{"formula": "Y₂NiAuAl₆", "sg": "P4mm", "xc": "ML-DFT-r2SCAN", "mean sound speed [km/s]": 3.41}